Estimates, from a fitted model

For each compound: ML-estimated formation enthalpy [eV/atom]; ML-estimated thermal conductivity [W/(m K)]; ML-estimated highest zone-centre phonon frequency [cm-1]; ML-estimated bulk modulus K [GPa]; ML-estimated α_L [10⁻⁶/K]
Fe1.67Cu0.33O3 = -1.6, 7.1, 676, 190, 9.5
Li4Cr3Cu3O14 = -1.7, 2.46, 926, 62, 15.0
Cs2PbBr6 = -1.4, 0.424, 191, 11, 39.6
NaGaF4 = -3.0, 3.68, 609, 51, 15.8
Y2Hf2I7 = -1.3, 0.85, 202, 21, 21.1
H4GaS2NO8 = -1.3, 1.52, 2734, 35, 20.8
NaLi2ScFe2F12 = -3.1, 2.58, 661, 50, 16.5
Zn6Sn2O = -0.25, 22.5, 277, 63, 19.2